Machine-learning estimates, not calculations

formula & space group & case & method & remark & result \\
\hline
cubic AlAs & - & Sn at a site normally held by Al and a single Re atom replacing Al side by side & surrogate HSE06 & shallow levels aren't counted & +2/+1 thermodynamic level (from VBM) 0.68 eV \\
quartz (SiO2) & P3221 & As substituting for O as a nearest neighbour of one Ga atom in place of a host Si atom & ML-estimated HSE06 & shallow levels aren't counted & transition level above valence band (+2/+1) 1.5 eV \\
h-BN & P63/mmc & tantalum at a boron site paired with a sodium atom at an interstitial site & ML-estimated HSE06 & shallow levels aren't counted & E(0/-1) − E_VBM 3.97 eV \\
hafnon, HfSiO4 & - & C_Si-Fe_Si complex & estimated HSE06 & shallow levels aren't counted & ε(+1/0) above the valence band maximum 1.19 eV \\
monoclinic HfO2 & - & 1NN complex of the F interstitial with La substituting for Hf & ML-predicted HSE06 & shallow levels aren't counted & ε(+1/0) − E_V 0.41 eV \\
4H-SiC & - & Be on the C sublattice immediately neighbouring the N interstitial & ML-predicted HSE06 & shallow levels aren't counted & transition level above valence band (0/-1) 1.85 eV \\
Si & - & interstitial Ni paired with interstitial vanadium & surrogate hybrid DFT (HSE06) & shallow levels aren't counted & (0/+) charge transition level above the VBM 0.89 eV \\
wurtzite GaN & - & Sr on the Ga sublattice as a nearest neighbour of a single O atom replacing N & ML-estimated HSE06 & shallow levels aren't counted & E(+1/0) − E_VBM 0.23 eV \\
wurtzite AlN & - & B on Al's site next to Si on N's site & ML-estimated HSE06 & shallow levels aren't counted & transition level above valence band (+2/+1) 1.56 eV \\
rutile SnO2 & - & C_O-Na_Sn pair & ML-HSE06 & shallow levels aren't counted & ε(+1/-1) − E_V 2.37 eV \\
α-Al2O3 & - & complex of Mo in place of one Al atom and substitutional Se on the O sublattice & ML-estimated HSE06 & shallow levels aren't counted & ε(+3/+2) − E_V 1.67 eV \\
β-Si3N4 & - & Sr on Si's site next to a vacancy of Si & ML-HSE06 & shallow levels aren't counted & position of the -5/-6 level above the VBM 4.26 eV \\